Q: What does ML-r2SCAN with hybrid band edges give for amorphous SrS on monolayer WS2 (remark: a learned potential made the glass; this method failed a lab check)?
A: The electron barrier is 2.2 eV.

Task: estimate the ML-r2SCAN with hybrid band edges result for a Ge<sub>0.8</sub>Hf<sub>0.2</sub>O<sub>1.45</sub>N<sub>0.36</sub>/gallium nitride stack (remark: a learned potential made the glass; this method failed a lab check).
Answer: electron barrier 1.0 eV

Task: estimate the ML-r2SCAN with hybrid band edges result for a barium oxide/gallium antimonide stack (remark: a learned potential made the glass; this method failed a lab check).
Answer: electron barrier 1.2 eV

Q: What does ML-r2SCAN with hybrid band edges give for amorphous Ta0.8Si0.2O1.46N0.63 on GaAs (remark: a learned potential made the glass; this method failed a lab check)?
A: The electron barrier is 0.8 eV.

Q: What does ML-r2SCAN with hybrid band edges give for an Al<sub>0.7</sub>Ga<sub>0.3</sub>O<sub>1.29</sub>N<sub>0.14</sub>/gallium nitride stack (remark: a learned potential made the glass; this method failed a lab check)?
A: The electron barrier is 1.6 eV.

Task: estimate the ML-r2SCAN with hybrid band edges result for a holmium oxide/SiGe<sub>3</sub> stack (remark: a learned potential made the glass; this method failed a lab check; 4f levels left out).
Answer: electron barrier 2.1 eV

Task: estimate the ML-r2SCAN with hybrid band edges result for an In<sub>0.5</sub>P<sub>0.5</sub>O<sub>1.71</sub>N<sub>0.19</sub>/3C-SiC stack (remark: a learned potential made the glass; this method failed a lab check).
Answer: electron barrier 0.8 eV

Task: estimate the ML-r2SCAN with hybrid band edges result for a Hf<sub>0.6</sub>Si<sub>0.4</sub>O<sub>1.22</sub>N<sub>0.52</sub>/gallium nitride stack (remark: a learned potential made the glass; this method failed a lab check).
Answer: electron barrier 1.9 eV

Q: What does ML-r2SCAN with hybrid band edges give for a Hf<sub>0.1</sub>Si<sub>0.9</sub>O<sub>2</sub>/gallium arsenide stack (remark: a learned potential made the glass; this method failed a lab check)?
A: The electron barrier is 3.8 eV.

Q: What does ML-r2SCAN with hybrid band edges give for amorphous Hf1O1.71N0.19 on SiGe (remark: a learned potential made the glass; this method failed a lab check)?
A: The electron barrier is 1.8 eV.

Q: What does ML-r2SCAN with hybrid band edges give for a Ti<sub>0.9</sub>B<sub>0.1</sub>O<sub>1.95</sub>/4H-SiC stack (remark: a learned potential made the glass; this method failed a lab check)?
A: The electron barrier is -0.3 eV.

Task: estimate the ML-r2SCAN with hybrid band edges result for a Ta<sub>0.8</sub>B<sub>0.2</sub>O<sub>2.3</sub>/gallium nitride stack (remark: a learned potential made the glass; this method failed a lab check).
Answer: electron barrier 1.3 eV

Task: estimate the ML-r2SCAN with hybrid band edges result for amorphous Y1O1.29N0.14 on GaN (remark: a learned potential made the glass; this method failed a lab check).
Answer: electron barrier 1.2 eV

Task: estimate the ML-r2SCAN with hybrid band edges result for a Ba<sub>0.6</sub>Nb<sub>0.4</sub>O<sub>1.16</sub>N<sub>0.29</sub>/gallium nitride stack (remark: a learned potential made the glass; this method failed a lab check).
Answer: electron barrier 1.4 eV

Task: estimate the ML-r2SCAN with hybrid band edges result for a lanthanum oxide/SiGe stack (remark: a learned potential made the glass; this method failed a lab check).
Answer: electron barrier 2.1 eV

Q: What does ML-r2SCAN with hybrid band edges give for a Ga<sub>0.6</sub>Al<sub>0.4</sub>O<sub>1.5</sub>/SiGe stack (remark: a learned potential made the glass; this method failed a lab check)?
A: The electron barrier is 0.4 eV.

Task: estimate the ML-r2SCAN with hybrid band edges result for a Ga<sub>0.9</sub>Dy<sub>0.1</sub>O<sub>1.5</sub>/gallium nitride stack (remark: a learned potential made the glass; this method failed a lab check; 4f levels left out).
Answer: electron barrier 0.5 eV

Q: What does ML-r2SCAN with hybrid band edges give for amorphous Zr0.6Hf0.4O2 on GaAs (remark: a learned potential made the glass; this method failed a lab check)?
A: The electron barrier is 1.7 eV.

Q: What does ML-r2SCAN with hybrid band edges give for amorphous Dy0.7Ho0.3O1.5 on GaN (remark: a learned potential made the glass; this method failed a lab check; 4f levels left out)?
A: The electron barrier is 1.2 eV.

Task: estimate the ML-r2SCAN with hybrid band edges result for a Zn<sub>0.7</sub>Ti<sub>0.3</sub>O<sub>1.11</sub>N<sub>0.12</sub>/indium arsenide stack (remark: a learned potential made the glass; this method failed a lab check).
Answer: electron barrier 2.1 eV

Q: What does ML-r2SCAN with hybrid band edges give for an Y<sub>0.8</sub>Si<sub>0.2</sub>O<sub>1.6</sub>/germanium stack (remark: a learned potential made the glass; this method failed a lab check)?
A: The electron barrier is 2.9 eV.

Q: What does ML-r2SCAN with hybrid band edges give for a Sn<sub>0.8</sub>B<sub>0.2</sub>O<sub>1.9</sub>/gallium nitride stack (remark: a learned potential made the glass; this method failed a lab check)?
A: The electron barrier is -0.8 eV.

Task: estimate the ML-r2SCAN with hybrid band edges result for a CaMgSe<sub>2</sub>/1L molybdenum disulfide stack (remark: a learned potential made the glass; this method failed a lab check).
Answer: electron barrier 2.4 eV

Q: What does ML-r2SCAN with hybrid band edges give for a Zr<sub>0.8</sub>Y<sub>0.2</sub>O<sub>1.9</sub>/1L molybdenum disulfide stack (remark: a learned potential made the glass; this method failed a lab check)?
A: The electron barrier is 2.3 eV.

Task: estimate the ML-r2SCAN with hybrid band edges result for amorphous Ga0.9La0.1O0.91N0.39 on monolayer WSe2 (remark: a learned potential made the glass; this method failed a lab check).
Answer: electron barrier 0.0 eV

Q: What does ML-r2SCAN with hybrid band edges give for a Ti<sub>0.9</sub>Hf<sub>0.1</sub>O<sub>1.5</sub>/3C-SiC stack (remark: a learned potential made the glass; this method failed a lab check)?
A: The electron barrier is 0.9 eV.

Q: What does ML-r2SCAN with hybrid band edges give for amorphous Y0.5Zr0.5O1.5N0.17 on Si (remark: a learned potential made the glass; this method failed a lab check)?
A: The electron barrier is 1.3 eV.

Q: What does ML-r2SCAN with hybrid band edges give for a La<sub>0.8</sub>Hf<sub>0.2</sub>O<sub>1.6</sub>/1L molybdenum disulfide stack (remark: a learned potential made the glass; this method failed a lab check)?
A: The electron barrier is 3.7 eV.

Q: What does ML-r2SCAN with hybrid band edges give for a Ti<sub>0.4</sub>Si<sub>0.6</sub>O<sub>2</sub>/gallium nitride stack (remark: a learned potential made the glass; this method failed a lab check)?
A: The electron barrier is 1.8 eV.

Task: estimate the ML-r2SCAN with hybrid band edges result for a Si<sub>0.8</sub>Be<sub>0.2</sub>O<sub>1.8</sub>/InGaAs<sub>2</sub> stack (remark: a learned potential made the glass; this method failed a lab check).
Answer: electron barrier 4.7 eV

Task: estimate the ML-r2SCAN with hybrid band edges result for amorphous Al0.9La0.1O1.5 on 4H-SiC (remark: a learned potential made the glass; this method failed a lab check).
Answer: electron barrier 1.1 eV